Estimated by a model fitted to DFT

| Crystal | Theory | Remark | Result |
|---|---|---|---|
| trigonal IrGe4 (0001) on tetragonal CoPt (101) | ML-estimated r2SCAN+rVV10 | - | work per unit area to separate the interface into two free surfaces 2.9 J m-2 |
| hexagonal TaGe2 (10-10) on orthorhombic Ag2GeO3 (001) | ML-estimated r2SCAN+rVV10 | this method failed a lab check: work of separation | work per unit area to separate the interface into two free surfaces 2.5 J m-2 |
| orthorhombic MgSiN2 (100) on rhombohedral RbDyS2 (10-11) | ML-estimated r2SCAN+rVV10 | - | work per unit area to separate the interface into two free surfaces 0.9 J m-2 |
| hexagonal Nb2AlC (10-10) on cubic BP (110) | ML-estimated r2SCAN+rVV10 | this method failed a lab check: work of separation | work per unit area to separate the interface into two free surfaces 2.2 J m-2 |
| R-3m Bi(01-12) on I41/amd ScVO4(101) | ML-estimated r2SCAN+rVV10 | this method failed a lab check: work of separation | work per unit area to separate the interface into two free surfaces 0.3 J m-2 |
| orthorhombic Ga (111) on rhombohedral Ni3Se2 (01-12) | ML-estimated r2SCAN+rVV10 | - | work per unit area to separate the interface into two free surfaces 1.7 J m-2 |
| orthorhombic RuB2 (100) on tetragonal Gd2BiO2 (103) | ML-estimated r2SCAN+rVV10 | - | work per unit area to separate the interface into two free surfaces 2 J m-2 |
| W (100) (Pm-3n) on tetragonal BaSe3 (001) | ML-estimated r2SCAN+rVV10 | this method failed a lab check: work of separation | work per unit area to separate the interface into two free surfaces 3 J m-2 |
| hexagonal Nb3S4 (10-10) on trigonal Ta2N (0001) | ML-estimated r2SCAN+rVV10 | - | work per unit area to separate the interface into two free surfaces 2.8 J m-2 |
| Pmmn TaNi3(010) on P-1 Ca2V2O7(101) | ML-estimated r2SCAN+rVV10 | this method failed a lab check: work of separation | work per unit area to separate the interface into two free surfaces 1.7 J m-2 |
| tetragonal NbTe4 (100) on hexagonal CdS (10-10) | ML-estimated r2SCAN+rVV10 | this method failed a lab check: work of separation | work per unit area to separate the interface into two free surfaces 0.3 J m-2 |
| hexagonal YSi2 (11-20) on cubic NaCl (110) | ML-estimated r2SCAN+rVV10 | this method failed a lab check: work of separation | work per unit area to separate the interface into two free surfaces 0.4 J m-2 |
| P63/mmc Pt2Si3(0001) on Fd-3m LiGa(111) | ML-estimated r2SCAN+rVV10 | - | work per unit area to separate the interface into two free surfaces 1.9 J m-2 |
| Ag (001)/KBr (110) (rock salt structure) stack | ML-estimated r2SCAN+rVV10 | this method failed a lab check: a work of adhesion's change between two substrates | reversible work per unit area to separate the interface into two free surfaces 0.4 J m-2 |
| cubic Ir2P (110) on cubic Ag (110) | ML-estimated r2SCAN+rVV10 | - | work per unit area to separate the interface into two free surfaces 2.7 J m-2 |
| tetragonal CaWO4 (101) on orthorhombic ZnCl2 (100) | ML-estimated r2SCAN+rVV10 | - | work per unit area to separate the interface into two free surfaces 0.8 J m-2 |
| Ca(001) on PbO(001) (litharge structure) | ML-estimated r2SCAN+rVV10 | this method failed a lab check: a work of adhesion's change between two substrates | reversible work per unit area to separate the interface into two free surfaces 0.5 J m-2 |
| tetragonal Cs2HgO2 (001) on cubic BaO (100) | ML-estimated r2SCAN+rVV10 | - | work per unit area to separate the interface into two free surfaces 0.2 J m-2 |
| tetragonal CoPt (001) on cubic Bi2Ir2O7 (100) | ML-estimated r2SCAN+rVV10 | - | work per unit area to separate the interface into two free surfaces 2.2 J m-2 |
| hexagonal NaO (0001) on rhombohedral RbHoO2 (0001) | ML-estimated r2SCAN+rVV10 | - | work per unit area to separate the interface into two free surfaces 0.3 J m-2 |
| hexagonal TaS2 (0001) on orthorhombic LaAsTe (001) | ML-estimated r2SCAN+rVV10 | this method failed a lab check: work of separation | work per unit area to separate the interface into two free surfaces 0.8 J m-2 |
| TiSi2 (001) (Fddd) on rhombohedral RbHoSe2 (10-14) | ML-estimated r2SCAN+rVV10 | this method failed a lab check: work of separation | work per unit area to separate the interface into two free surfaces 0.9 J m-2 |
| Pm-3m HfIr3(100) on I4/mmm Rb2HgO2(101) | ML-estimated r2SCAN+rVV10 | this method failed a lab check: work of separation | work per unit area to separate the interface into two free surfaces 1.6 J m-2 |
| hexagonal Ti3Al (0001) on trigonal BaMg2As2 (0001) | ML-estimated r2SCAN+rVV10 | this method failed a lab check: work of separation | work per unit area to separate the interface into two free surfaces 1.6 J m-2 |